# ML estimates (not calculations)

amorphous As66Y34 oxide was studied in an ML model of a learned potential, where its ρ_mass equals 4.20 g/cm^3.

non-crystalline Te-Bi-Se (27 at.% Bi and 20 at.% Se, balance Te) was studied in ML-r2SCAN+rVV10 (remark: a learned potential made the glass), where its mass density ρ_m equals 6.17 g/cm^3.

Sn3W(PS4)6 in R3 (at a temperature of 300 K) was studied in ML-DFT-r2SCAN, where its lattice thermal conductivity κ_l in the absence of isotopic disorder equals 1.22 W/mK.

Within ML-DFT-r2SCAN, K3ScSiO5 in Pna21 (at 300 K) is found to have a lattice thermal conductivity κ_l in the absence of isotopic disorder of 0.97 W/mK.

Cl_{O} in barium peroxide (BaO2) in I4/mmm was studied in ML-r2SCAN with HSE06 band edges (remark: further charges may be stable), where its (+1/0) charge transition level above the VBM equals 1.41 eV.

Within ML-DFT-r2SCAN, Y2NiAl4Si2 in I4/mmm is found to have an incompressibility of 100 GPa.

Within ML-r2SCAN+rVV10, non-crystalline hafnium aluminum silicon oxide (Al/(Hf+Al+Si) = 0.32, Si/(Hf+Al+Si) = 0.29) (remark: a learned potential made the glass) is found to have a ΔE_form of -3.33 eV atom⁻¹.

Cs2CeBr6 in P-31m was studied in ML-r2SCAN+rVV10 (remark: without LO-TO splitting), where its highest Γ-point phonon frequency equals 203 1/cm.

Within ML-HSE06 + spin-orbit coupling, the interface of Al0.875Ga0.125P0.6875Sb0.3125 with In0.4375Al0.25Ga0.3125P, strained to GaAs (001) (remark: this method failed a lab check) is found to have a barrier height for holes going from Al0.875Ga0.125P0.6875Sb0.3125 to In0.4375Al0.25Ga0.3125P of 0.49 eV.

The (-111) surface of Sc6Al2Si9Pd in P-1 was studied in ML-DFT-r2SCAN, where its E_vac − E_F equals 4.19 eV.

Va_{N}^× in Ba2RuN4 in Pnma (in the nitrogen-rich limit) was studied in ML-r2SCAN+rVV10, where its defect formation enthalpy ΔH_f equals 0.58 eV.

Sc2CdGeI4 in R-3m was studied in ML-r2SCAN+D4, where its ΔE_f equals -1.01 eV atom⁻¹.

Within ML-DFT-r2SCAN, NiPdGaAl in P4mm is found to have an estimated bandgap energy of 0.00 eV.

Within ML-DFT-r2SCAN, BaPt2Si4 in I4/mmm is found to have a ΔE_f of -0.58 eV atom⁻¹.

Na2Sr(O2)2 in I-42d (temperature: 300) was studied in ML-DFT-r2SCAN, where its isotropic average of the lattice thermal conductivity tensor at 300 K without isotopic disorder (phonon Boltzmann equation, r2SCAN meta-GGA) equals 2.14 W/mK.

Within ML-DFT-r2SCAN, Hg2AlCr3S8 in R-3m (at 300 K) is found to have a lattice thermal conductivity κ_l in the absence of isotopic disorder of 4.7 W/mK.